Machine-learning estimates, not calculations

With surrogate HSE06, we obtain for interstitial N next to interstitial O in β-Ga2O3 (C2/m) a Fermi-level-dependent binding energy at mid-gap of 0.79 eV.

Calculations on the Ga-on-Si substitution immediately neighbouring the Ca-on-Si substitution in α-quartz SiO2 with ML-estimated HSE06 (remark: shallow levels aren't counted) yield a 0/-1 charge-state transition energy above the VBM of 2.31 eV.

Calculations on tin substituting for hafnium next to interstitial nitrogen in monoclinic HfO2 with estimated HSE06 (remark: shallow levels aren't counted) yield a +2/+1 level relative to the VBM of 2.04 eV.

With ML-estimated HSE06, we obtain for a complex of manganese replacing a carbon atom and substitutional oxygen on the carbon sublattice in 4H-SiC (remark: shallow levels aren't counted) a transition level for 0/-1 relative to the VBM of 2.43 eV.

With ML-predicted HSE06, we obtain for a nearest-neighbor pair of a Ni_i interstitial and phosphorus replacing a carbon atom in diamond (remark: shallow levels aren't counted) a E(+2/+1) − E_VBM of 0.81 eV.

Calculations on the Ni_i defect in the first coordination shell of the V_Zn defect in wurtzite ZnO with estimated HSE06 (remark: shallow levels aren't counted) yield a transition level above valence band (0/-1) of 1.85 eV.

With estimated HSE06, we obtain for the first-neighbour pair formed by substitutional Ba on the Ge site and a single Be atom replacing Ge in rutile GeO2 (P42/mnm) a complex binding energy, Ba_Ge(0) + Be_Ge(-1) → Ba_Ge–Be_Ge(-1) of 2.12 eV.

With ML-HSE06, we obtain for Y at a site normally held by Ti paired with Te on the O sublattice at nearest-neighbour distance in anatase (TiO2) a defect-pair binding energy for Te_O(+2) + Y_Ti(-1) → Te_O–Y_Ti(+1) of 0.4 eV.

With ML-predicted HSE06, we obtain for the Ca_Zr-Ti_Si complex in zircon, ZrSiO4 (remark: shallow levels aren't counted) a thermodynamic 0/-2 level above the valence band of 1.01 eV.

Calculations on As on N's site next to Ta on Al's site in wurtzite AlN (P63mc) with surrogate HSE06 (remark: shallow levels aren't counted) yield a (-1/-2) level measured from the valence band maximum of 5.43 eV.

Calculations on mobile interstitial Sn in the +2 charge state in La2O3 (P-3m1) (hexagonal) with ML-predicted r2SCAN yield a migration barrier of 1.43 eV.

With ML-predicted HSE06, we obtain for Si on the Y sublattice immediately neighbouring Ni at an interstitial site in bixbyite Y2O3 a fixed-charge binding energy for Si_Y(+1) + Ni_i(+1) → Si_Y–Ni_i(+2) of 0.75 eV.

Calculations on the 1NN complex of substitutional Y on the Al site with interstitial K in α-Al2O3 with ML-predicted HSE06 (remark: shallow levels aren't counted) yield a +1/-1 charge-state transition energy above the VBM of 7.43 eV.

With estimated HSE06, we obtain for the Cr_i-Mn_i pair in c-Si (remark: shallow levels aren't counted) a transition level above valence band (+2/+1) of 0.37 eV.

With ML-HSE06, we obtain for Sr on In's site next to interstitial O in bixbyite In2O3 (remark: shallow levels aren't counted) a +1/0 ionization level above the VBM of 1.19 eV.

Calculations on the 1NN complex of the Ge-on-B substitution with the V_B defect in bulk hexagonal BN with surrogate HSE06 yield an equilibrium binding energy at the valence band's top of 2 eV.

With estimated HSE06, we obtain for the Cl_As-Si_Ga pair in zinc-blende GaAs (remark: shallow levels aren't counted) a +1/-1 thermodynamic level (from VBM) of 1.23 eV.

Calculations on the Sb_Cu-Sn_Cu complex in cuprite Cu2O with estimated HSE06 (remark: shallow levels aren't counted) yield a +1/0 thermodynamic level (from VBM) of 1.57 eV.

Calculations on Sb in interstitial configuration carrying total charge +3 in ZrO2 (P21/c) (monoclinic) with surrogate r2SCAN yield a migration enthalpy of 2.22 eV.

With ML-HSE06, we obtain for a complex of W at a site normally held by In and a single Zn atom replacing Ga at nearest-neighbour separation in CuAu-I ordered InGaAs2 (P-4m2) (an ordered alloy) (remark: shallow levels aren't counted) a ε(+1/0) − E_V of 0.49 eV.

With ML-predicted HSE06, we obtain for Hf on Ga's site next to interstitial N in wurtzite GaN a binding energy, neutral complex from neutral partners of 2.07 eV.

Calculations on a nearest-neighbor pair of Na in place of one In atom and a Cd_In substitution in zinc-blende InP with ML-estimated HSE06 yield a reaction energy gain for Cd_In(-1) + Na_In(-1) → Cd_In–Na_In(-2) of -0.09 eV.

Calculations on Si replacing an O atom beside Mn at a Sc site in cubic Sc2O3 (Ia-3) with ML-HSE06 (remark: shallow levels aren't counted) yield a +6/+5 level relative to the VBM of 1.68 eV.

Calculations on substitutional Be on the Si site and the P-on-Si substitution on neighbouring sites in hafnon, HfSiO4 with ML-estimated HSE06 yield a neutral binding energy of 5.68 eV.